All values below are estimates from a machine-learned model of what the named method would give, not calculations or measurements. Some random noise has been added.

Checked the ML-predicted DFT-HSE06 pair binding energy for neutral pair from neutral constituents (positive means attraction) for a defect pair of an arsenic vacancy and nitrogen in an interstitial position in CuAu-type GaInAs2 (ordered mixed crystal) and got 3.26 eV.
For P on O's site next to Pt on Si's site in HfSiO4 (I41/amd), ML-predicted DFT-HSE06 gives the pair binding energy for neutral defects (> 0 is attractive) as 3.6 eV.
Q: What is the ML-predicted DFT-HSE06 binding energy (positive if they attract) (between neutral defects) for a native O interstitial adjacent to substitutional Mn on the Ce site in ceria (cerium(IV) oxide) (Fm-3m, cubic)? A: about 2.3 eV.
For Li on Si's site next to W on Si's site in 3C-SiC (F-43m), we find the ML-predicted DFT-HSE06 binding energy E_b (positive = bound) for neutral defects to be 1.64 eV.
Note on interstitial F next to interstitial Pd in α-quartz SiO2 (P3221): binding energy (positive if they attract) (between neutral defects) with ML-predicted DFT-HSE06 is 4.86 eV.
Within ML-predicted DFT-HSE06, the binding energy E_b (neutral defects, energy cost of separating the pair) for the complex formed by molybdenum at an interstitial site and manganese at an interstitial site (Mo_i–Mn_i) in CuAu-type In0.5Ga0.5As (alloy with ordered site occupancy) comes to about 2.6 eV.
Going by ML-predicted DFT-HSE06, the E_bind (neutral pair from neutral constituents, energy cost of separating the pair) for a pair made of a selenium vacancy and iron at an interstitial site in cubic zinc(II) selenide should be 1.88 eV.
The table lists the ML-predicted DFT-HSE06 binding energy (positive if they attract) (between neutral defects) for an Ag_Cd-Mg_Cd pair in cubic cadmium(II) telluride as about 0.7 eV.
The association energy (positive if bound) for neutral pair from neutral constituents obtained with ML-predicted DFT-HSE06 for the N(S)-Zr(Mo) complex in 2H-molybdenum(IV) sulfide is 0.5 eV.
The ML-predicted DFT-HSE06 binding energy (positive if they attract) (between neutral defects) for the complex formed by C in an interstitial position and a vacancy on the Ti sublattice (Cᵢ–V_Ti) in rutile titanium(IV) oxide is 6.4 eV.
For O-site F complexed with La-site Pd in rhombohedral perovskite LaAlO3, ML-predicted DFT-HSE06 gives the binding energy (positive if they attract) (between neutral defects) as 1.0 eV.
For the S<sub>Te</sub>–Y<sub>Zn</sub> complex in cubic ZnTe, the binding energy (positive if they attract) (between neutral defects) expected from ML-predicted DFT-HSE06 is 1.0 eV.
Entry for Nb in an interstitial position adjacent to a S substitutional on C in 4H-carborundum (P6$_3$mc, #186): ML-predicted DFT-HSE06 pair binding energy (energy released on pairing) for neutral defects = about 0.9 eV.
